Surrogate-model predictions for known or invented materials (not simulated directly).

compound	method	remark	result
cubic Rb2S (111) on monoclinic Ba3As14 (010)	ML-r2SCAN+rVV10 with HSE06 band edges	-	ΔEv (Rb2S relative to Ba3As14) 0.4 eV
Pmc21 ScAlN2(100) [wurtzite (11-20)] on P-3m1 Ba3MgNb2O9(0001)	ML-r2SCAN+rVV10 with HSE06 band edges	-	ΔEv (ScAlN2 relative to Ba3MgNb2O9) 2.6 eV
tetragonal CuGaTe2 (110) on cubic BaO (100)	ML-r2SCAN+rVV10 with HSE06 band edges	-	ΔEv (CuGaTe2 relative to BaO) 1.2 eV
cubic Gd2O3 (110) on trigonal Ho2O2Se (01-11)	ML-r2SCAN+rVV10 with HSE06 band edges	4f levels left out	ΔEv (Gd2O3 relative to Ho2O2Se) -2.2 eV
tetragonal SnO2 (110) on monoclinic Sb2AsS2 (20-1)	ML-r2SCAN+rVV10 with HSE06 band edges	-	ΔEv (SnO2 relative to Sb2AsS2) -3.3 eV
rhombohedral BiI3 (01-12) on monoclinic Ga2O3 (100)	ML-r2SCAN+rVV10 with HSE06 band edges	-	ΔEv (BiI3 relative to Ga2O3) 1.6 eV
rhombohedral Bi2GeTe4 (0001) on hexagonal InGaO3 (0001)	ML-r2SCAN+rVV10 with HSE06 band edges	-	ΔEv (Bi2GeTe4 relative to InGaO3) 2.7 eV
hexagonal ZnO (10-10) on tetragonal Sr3Ti2O7 (001)	ML-r2SCAN+rVV10 with HSE06 band edges	-	ΔEv (ZnO relative to Sr3Ti2O7) 0.2 eV
cubic Y2Ti2O7 (110) on vacancy-ordered double perovskite Cs2ZrCl6 (110)	ML-r2SCAN+rVV10 with HSE06 band edges	-	ΔEv (Y2Ti2O7 relative to Cs2ZrCl6) 1.0 eV
cubic SrN2O6 (110) on tetragonal BaCu2O2 (112)	ML-r2SCAN+rVV10 with HSE06 band edges	-	ΔEv (SrN2O6 relative to BaCu2O2) -3.9 eV
trigonal BaMg2As2 (0001) on cubic Ge (110), coincidence cell 2	ML-r2SCAN+rVV10 with HSE06 band edges	-	ΔEv (BaMg2As2 relative to Ge) -0.9 eV
F-43m GaSb(100) on P-4m2 InGaP2(112) [zincblende (110)]	ML-r2SCAN+rVV10 with HSE06 band edges	-	ΔEv (GaSb relative to InGaP2) 0.8 eV
hexagonal Na3Sb (10-11) on rock-salt NaI (110)	ML-r2SCAN+rVV10 with HSE06 band edges	-	ΔEv (Na3Sb relative to NaI) 2.8 eV
hexagonal AgCoO2 (0001) on InSe (0001) [P63/mmc], coincidence cell 2	ML-r2SCAN+rVV10 with HSE06 band edges	-	ΔEv (AgCoO2 relative to InSe) 0.0 eV
rhombohedral Sr2NBr (10-14) on tetragonal InGaSb2 (001) [zincblende (100)]	ML-r2SCAN+rVV10 with HSE06 band edges	-	ΔEv (Sr2NBr relative to InGaSb2) -1.4 eV
rhombohedral Sr2NBr (10-14) on cubic LaAlO3 (110)	ML-r2SCAN+rVV10 with HSE06 band edges	-	ΔEv (Sr2NBr relative to LaAlO3) 2.9 eV